formula; symmetry; case; theory; remark; transition level above valence band (0/-1) [eV]
monoclinic Zn₃In₆Te₈S₄; P2₁/c; Ni_In defect; ML-DD-RSH-CAM; further charges may be stable; 0.29
rhombohedral NaSbF₆; R3̄; Fᵢ defect; ML-DD-RSH-CAM; further charges may be stable; 6.63
monoclinic SrPb₄(AsS₄)₆; Cm; Pb_Sr defect; ML-r2SCAN with HSE06 band edges; further charges may be stable; 2.16
barytocalcite BaCa(CO₃)₂; -; I_O defect; ML-r2SCAN with HSE06 band edges; further charges may be stable; 3.66
hexagonal Ca₅AsBr₅Cl₂; P6₃/mmc; Cr_As defect; ML-HSE; further charges may be stable; 1.72
rhombohedral Te; R3̄; N_Te defect; ML-HSE; further charges may be stable; 0.02
cubic SnTe₃O₈; Ia3̄; N_Te defect; ML-r2SCAN with HSE06 band edges; further charges may be stable; 1.79
hexagonal GaS; P6₃/mmc; N_S defect; ML-DD-RSH-CAM; further charges may be stable; 0.98